Estimates, from a fitted model

For each compound: ML-estimated unit-cell parameter a [Å]; ML-estimated linear expansion coefficient [10⁻⁶/K]
P-3m1 CuSb₂TbZn | 4.36 13.0
vanadium nickel osmium antimonide (VNi₀.₁Os₀.₉₅Sb) (F-43m) | 6.8 7.7
Dy-Eu-Zn compound DyEuZn₁₁ (I4/mmm) | 9.3 18.2
rubidium dysprosium telluride (RbDyTe₂) (R-3m) | 4.49 17.9
P-42₁c Cl₆H₁₆Hf₄PSi₂₈ | 10.0 13.4
I4/mmm H₂OSb₄Sr₈ | 4.95 17.3
La-Y-Ni compound La₀.₅₁Y₀.₄₉Ni₅ (P6/mmm) | 5.20 11.9
F-43m Mg4Sc2CdTe8 | 8.3 12.1